The (112) surface of Mo2HfTeO8 in Cmmm (from the bulk band edges) was studied in ML-r2SCAN+U, where its VBM depth below vacuum equals 5.47 eV.
The (3 1 -2) surface of Cs4Re2SbCl10F6 in Cm, #8 (from the bulk band edges) was studied in ML-r2SCAN+rVV10, where its VBM depth below vacuum equals 5.72 eV.
The (0 1 0) surface of RbDy(SO4)2 in Pnna, #52 (from the bulk band edges) was studied in ML-hybrid DFT (HSE06) (remark: 4f levels left out), where its VBM depth below vacuum equals 8.19 eV.
Within ML-hybrid DFT (HSE06), the (21-31) surface of Cu3HfTa3O11 in P63/m, #176 (from the bulk band edges) is found to have a VBM depth below vacuum of 6.74 eV.